Formula	Symmetry	Method	Shear modulus G [GPa]
N7 Ti6	P$\bar{3}$m1	ML-DFT-r2SCAN	164
Co9 Fe2 Ga1 Ir1 V3	P4/mmm	ML-DFT-r2SCAN	106
Al2 Ni1 Te4	P1	ML-r²SCAN+rVV10	18.9
Ge1 Ir5 Mg2 Sn2	P4/mbm	ML-DFT-r2SCAN	69
UHf3N4	R-3m	ML-DFT-r2SCAN	155
Ca3 In1	Pm$\bar{3}$m	ML-DFT-r2SCAN	18.7
Al1 Ba2 N3 Ni1	Pmc2$_{1}$	ML-DFT-r2SCAN	30.1
Sr3InO	Pm-3m	ML-DFT-r2SCAN	26.2
ordered Ge$_{0.5}$Si$_{0.5}$Se$_{2}$	I222	ML-r²SCAN+rVV10	11.2
Cr1 Pt3 Rh2	Fddd	ML-DFT-r2SCAN	112
Cu3 Mo1 Te4	P$\bar{4}$3m	ML-r²SCAN+rVV10	17.0
Cu1 Li1 O2	C2/m	ML-DFT-r2SCAN	47.0
Y6CuSe5	C2/m	ML-DFT-r2SCAN	44.2
C4 Nb4 Ta1	C2/m	ML-DFT-r2SCAN	163
ordered SrMg$_{3}$Br$_{1.5}$Cl$_{4.5}$O	P6$_{3}$mc	ML-r²SCAN+rVV10	21.2
Ag6 Ge2 Sr1	P4/mmm	ML-DFT-r2SCAN	27.9